Estimated by a model fitted to DFT

compound  symmetry  case  theory  migration barrier [eV]
3C-silicon carbide  F-43m, No. 216  magnesium–vacancy pair moving on the silicon sublattice, doubly negative  ML-DFT-r2SCAN  4.02
CdTe  F-43m  Br migration by the vacancy mechanism, zinc-blende, on Te's site, paired with a vacancy of Te, charge +3  ML-DFT-r2SCAN  1.14
tetragonal tin monoxide  P4/nmm, No. 129  Co_i diffusion, net charge 0  estimated DFT-HSE06  0.56
diamond-cubic carbon  Fd-3m, No. 227  W_i diffusion, singly positive  estimated DFT-r2SCAN  2.83
fluorite-type calcium fluoride  Fm-3m, No. 225  iodine–vacancy pair moving on the fluorine sublattice, singly positive  ML-DFT-HSE06  2.43
GaSb  F-43m  Ti migration by the vacancy mechanism, zinc-blende, on Ga's site, paired with a vacancy of Ga, charge +1  ML-predicted DFT-HSE06  1.85
rock salt magnesium oxide  Fm-3m, No. 225  Cl_i diffusion, singly positive  surrogate DFT-HSE06  1.3
θ-alumina  C2/m, No. 12  Co_i diffusion, triply positive  estimated DFT-HSE06  1.45
anatase titanium dioxide  I4_1/amd, No. 141  Se_i diffusion, doubly negative  ML-estimated DFT-r2SCAN  1.09
bixbyite scandium oxide  Ia-3, No. 206  carbon–vacancy pair moving on the scandium sublattice, doubly negative  surrogate DFT-HSE06  2.83
zinc blende boron nitride  F-43m, No. 216  lanthanum–vacancy pair moving on the boron sublattice, triply negative  ML-predicted DFT-r2SCAN  4.01
HfSiO4  I41/amd  Fe migration by the interstitial mechanism, zircon-type, charge +2  ML-DFT-r2SCAN  0.51
wurtzite aluminum nitride  P6_3mc, No. 186  lutetium–vacancy pair moving on the aluminum sublattice, triply negative  surrogate DFT-HSE06  2.81
cuprite cuprous oxide  Pn-3m, No. 224  Ar_i diffusion, net charge 0  surrogate DFT-r2SCAN  0.32
YF3  Pnma  O migration by the vacancy mechanism, orthorhombic, on F's site, paired with a vacancy of F, charge -2  ML-predicted DFT-HSE06  1.57
fluorite-type cobalt disilicide  Fm-3m, No. 225  chlorine–vacancy pair moving on the silicon sublattice  ML-predicted DFT-r2SCAN  1.61